The (4-1-32) facet of rhodium(III) sulfate (Rh2(SO4)3) (R-3, no. 148) (from the bulk band edges) was studied in ML-HSE06, where its ionization potential equals 8.50 eV.
Within ML-r2SCAN, CuNiGeS4 (Imma, no. 74) is found to have an ωp of 1.81 eV.
Au2Mg2Bi (Cmc2_1, no. 36) was studied in ML-r2SCAN, where its estimated band gap Eg equals 0.00 eV.
a-Zr-Ti-Sr-La-O (cation ratio Zr:Ti:Sr:La = 54:17:15:14) was studied in ML-r2SCAN with HSE06's shift (remark: a learned potential made the glass; this method failed a lab check), where its estimated Tauc-plot optical bandgap equals 4.66 eV.
A substitutional phosphorus impurity at the sulfur site in Li4Ba3Cu2Ge2SiS12 (C2, no. 5) was studied in an ML model of the study of a defect (r2SCAN, against HSE06's band edges) (remark: further charges may be stable), where its defect formation energy for a midgap Fermi level, minimized over the allowed atomic chemical potentials equals 1.28 eV.
Within ML-PBE0, Ca2ZrSnSi2O10 (P-1) is found to have a static k value of 15.1.
P6222 NbSi2(0001) on P4/nmm SrHCl(001) was studied in ML-r2SCAN+rVV10 with HSE06 band edges (remark: this method failed a lab check), where its n-SBH equals 1.60 eV.
The (11-1) facet of InAl2P3 (Cc, no. 9) (from the bulk band edges) was studied in ML-HSE06, where its ionization potential equals 5.94 eV.
Within ML-r2SCAN+rVV10 with HSE06 band edges, the MgSe(100)/rhombohedral Al2O3(11-23) interface is found to have a barrier height for holes going from MgSe to Al2O3 of 3.07 eV.
A substitutional sodium impurity at the barium site in barium pentatitanate (BaTi5O11) (P2_1/c, no. 14) was studied in an ML model of the study of a defect (r2SCAN, against HSE06's band edges) (remark: further charges may be stable), where its defect formation energy for a midgap Fermi level, minimized over the allowed atomic chemical potentials equals 0.67 eV.
Within ML-r2SCAN, palladium containing dissolved selenium at 750 kelvin is found to have a free energy change per solute atom on segregation from the bulk to grain boundaries of -0.70 eV.
Within ML-r2SCAN, crystalline Ir3Tc/a-ZrO2 (remark: a learned potential made the glass) is found to have a rigid work of separation of 1.87 J m-2.
amorphous boron-carbon (66 at.% B and 34 at.% C, 3.016 g/cm3) was studied in ML-r2SCAN+rVV10 (remark: a learned potential made the glass), where its elastic modulus equals 572 GPa.
Within ML-r2SCAN with hybrid band edges, amorphous Hf0.9Ga0.1O1.95 on monolayer MoS2 (remark: a learned potential made the glass; this method failed a lab check) is found to have an electron barrier height of 2.22 eV.
Within an ML model of a dielectric-dependent hybrid + SOC, the SrSn0.5Ti0.5O3/La0.5Bi0.5Lu0.5Y0.5O3 heterojunction on a (001) Ca0.5Pb0.5HfO3 substrate (remark: this method failed a lab check) is found to have a barrier height for electrons going from SrSn0.5Ti0.5O3 to La0.5Bi0.5Lu0.5Y0.5O3 of 0.19 eV.
Na3CsTh2S6 (C2/m) was studied in ML-r2SCAN+rVV10, where its mh equals 2.86 m₀.